Learned estimates of DFT results for materials that may not exist:

Crystal & Space group & Case & Theory & Remark & Result \\
\hline
hexagonal Zn3Co2La & P6/mmm, no. 191 & - & ML-r2SCAN & - & formation energy from the elements -0.13 eV/atom \\
orthorhombic ZnY4S2 & Cmcm, no. 63 & - & ML-PBEsol & - & shear modulus 38.0 GPa \\
Ge/AlP on GaAs(001) & - & - & ML-HSE06+SOC & this method failed a lab check & conduction band discontinuity ΔEc (positive if higher in AlP) -0.44 eV \\
trigonal ZnMgSeS & P3m1, no. 156 & Al-for-Mg substitution (Al_Mg) & ML-HSE06 & further charges may be stable & ε(+/0) − Ev 2.96 eV \\
amorphous Si56Ge33Ca11 oxide & - & - & ML-r2SCAN & a learned potential made the glass & static dielectric constant ε0 5.53 \\
rhombohedral Fe3ScMg2Se8 & R-3m, no. 166 & - & ML-r2SCAN and PBEsol+U & - & εs 22.1 \\
rhombohedral AlAsO3 & R-3, no. 148 & absolute temperature 300 K & ML-r2SCAN+rVV10 & - & isotopically pure lattice thermal conductivity 40 W/(m·K) \\
orthorhombic V2CuO6 & Pbcn, no. 60 & Mo-for-vanadium substitution (Mo_V) & ML-HSE06 & further charges may be stable & ε(+/0) − Ev 2.10 eV \\